NiMgSe2 (P-4m2) / ML-r²SCAN / predicted V(dE_g/dV) 1.11 eV
tetragonal Rh2TiSi (#139) / ML-r²SCAN / predicted band gap with SOC 0.00 eV
Bi2MoO6 (Pca21), at 300 K / ML-r²SCAN / percentage of the inverse lifetime of heat-carrying phonons due to four-phonon collisions 11.7
orthorhombic Mg6NiCu5 (#65) / ML-r²SCAN / rms electron group velocity at E_F 9.7 ×10⁵ m/s